ML estimates for real and hypothetical materials (not calculations).

| formula | functional | remark | VBO (InAs relative to In0.3125Al0.6875As0.3125Sb0.6875) [eV] |
|---|---|---|---|
| InAs/In0.3125Al0.6875As0.3125Sb0.6875 heterostructure, pseudomorphic on GaSb(001) | ML-HSE06 + spin-orbit coupling | this method failed a lab check | -0.20 |